crystal  space group  theory  predicted band gap [eV]
tetragonal strontium ruthenium nitride Sr<sub>2</sub>RuN  P4/mmm, tetragonal  ML-r2SCAN+rVV10  0.0
tetragonal calcium iridium oxide Ca<sub>4</sub>IrO<sub>6</sub>  I4/m, tetragonal  ML-DFT (r2SCAN)  0.1
C15H22AlNO  P-1  ML-r2SCAN+rVV10  3.2
hexagonal lanthanum scandium protactinium telluride LaSc<sub>3</sub>Pa<sub>4</sub>Te<sub>16</sub>  P-6m2, hexagonal  ML-r2SCANh  0.7
tetragonal calcium nickel oxide CaNiO<sub>4</sub>  I4<sub>1</sub>md, tetragonal  ML-r2SCAN+U+rVV10  0.3
monoclinic intermetallic Au<sub>6</sub>Zn<sub>2</sub>In  C2/m, monoclinic  ML-DFT (r2SCAN)  0.0
lithium thallium rhodium chloride LiTl2RhCl6  Pna2_1, #33  ML-r2SCAN+rVV10  1.8
tetragonal intermetallic ScCrAl  P4/nmm, tetragonal  ML-DFT (r2SCAN)  0.0
tetragonal intermetallic Ca<sub>2</sub>Pd<sub>4</sub>ZnGa<sub>3</sub>  P-4m2, tetragonal  ML-DFT (r2SCAN)  0.0
monoclinic La<sub>11</sub>Pd<sub>11</sub>Sb<sub>12</sub>  C2/m, monoclinic  ML-r2SCAN+rVV10  0.0
Zr4AgSnN2  P4/mmm  ML-DFT (r2SCAN)  0.0
NaTlCdF6  P-3m1  ML-DFT (r2SCAN)  3.3
orthorhombic iron platinum antimonide Fe<sub>3</sub>Pt<sub>2</sub>Sb<sub>10</sub>  P2<sub>1</sub>2<sub>1</sub>2, orthorhombic  ML-r2SCAN+rVV10  0.0
orthorhombic B<sub>6</sub>H<sub>10</sub> (nido-hexaborane)  Cmc2<sub>1</sub>, orthorhombic  ML-r2SCAN+rVV10  4.9
monoclinic copper mercury fluoride CuHgF<sub>5</sub>  C2/m, monoclinic  ML-r2SCAN+U  1.1
trigonal AsSbSn<sub>2</sub>Te<sub>6</sub>  P312, trigonal  ML-r2SCAN+rVV10  0.0
rhombohedral As<sub>3</sub>C<sub>3</sub>Cr<sub>2</sub>Hf<sub>3</sub>Nb  R3m, rhombohedral  ML-DFT (r2SCAN)  0.0
triclinic lead molybdenum sulfide PbMoS<sub>4</sub>  P-1, triclinic  ML-DFT (r2SCAN)  1.1
Sr6Ca4Al5Zn4Ag6  R-3m  ML-DFT (r2SCAN)  0.0
orthorhombic C<sub>6</sub>H<sub>6</sub>ClN (chloroaniline)  Pnma, orthorhombic  ML-r2SCAN+rVV10  3.6
tetragonal intermetallic Ta<sub>4</sub>Pd<sub>5</sub>Sn<sub>5</sub>  I-4, tetragonal  ML-DFT (r2SCAN)  0.7
tetragonal lutetium iron sulfide Lu<sub>6</sub>Fe<sub>16</sub>S<sub>7</sub>  I4/mmm, tetragonal  ML-DFT (r2SCAN)  0.0
hexagonal intermetallic Ba<sub>2</sub>Sr<sub>3</sub>Fe<sub>5</sub>Mg  P-6m2, hexagonal  ML-DFT (r2SCAN)  0.0
monoclinic barium silver silicide Ba<sub>3</sub>Ag<sub>4</sub>Si<sub>2</sub>  C2/m, monoclinic  ML-DFT (r2SCAN)  0.0
trigonal copper zirconium sulfide CuZr<sub>4</sub>S<sub>8</sub>  P3m1, trigonal  ML-r2SCAN+rVV10  0.0
trigonal Au<sub>2</sub>K<sub>2</sub>Mn<sub>2</sub>NiPt<sub>16</sub>  P312, trigonal  ML-DFT (r2SCAN)  0.0
Ti3PdIn2  Cmmm  ML-DFT (r2SCAN)  0.0
hexagonal nickel europium manganese oxide NiEuMnO<sub>4</sub>  P-62m, hexagonal  ML-r2SCAN+U  0.0
orthorhombic intermetallic CaPd<sub>6</sub>Pt<sub>6</sub>  Immm, orthorhombic  ML-DFT (r2SCAN)  0.0
tetragonal uranium platinum arsenide UPt<sub>4</sub>As<sub>2</sub>  P4<sub>2</sub>/mnm, tetragonal  ML-DFT (r2SCAN)  0.0
rhombohedral FMgSbSr  R-3m, rhombohedral  ML-r2SCAN+rVV10  1.6
rhombohedral ordered Rb<sub>0.5</sub>K<sub>0.5</sub>BF<sub>4</sub>  R-3m, rhombohedral  ML-DFT (r2SCAN)  7.7